Estimates for ideal, clean interfaces

MoP(10-10)/VIr3(110) junction by ML-estimated r2SCAN+rVV10 → work of separation per unit area 4.2 J/m²
PtSi(101)/HfTe2(0001) junction by ML-estimated r2SCAN+rVV10 → work of separation per unit area 0.7 J/m²
TiN(001) on Ga2O3(0001) (corundum structure) by ML-estimated r2SCAN+rVV10 (remark: this method failed a lab check: a work of adhesion's change between two substrates) → interface separation energy 1.1 J/m²
hexagonal NbN(10-10)/AgBr(100) junction by ML-estimated r2SCAN+rVV10 (remark: this method failed a lab check: work of separation) → work of separation per unit area 0.6 J/m²
LaRh2(110)/Ti2O(0001) junction by ML-estimated r2SCAN+rVV10 → work of separation per unit area 4.5 J/m²
P6/mmm TaB2(10-11) on P2/c ScTaO4(110) by ML-estimated r2SCAN+rVV10 (remark: this method failed a lab check: work of separation) → work of separation per unit area 1 J/m²
C2/m TiO(20-1) on Pnnm CaCl2(100) by ML-estimated r2SCAN+rVV10 (remark: this method failed a lab check: work of separation) → work of separation per unit area 0.8 J/m²
MgAu(110)/NdTe(100) junction by ML-estimated r2SCAN+rVV10 → work of separation per unit area 1 J/m²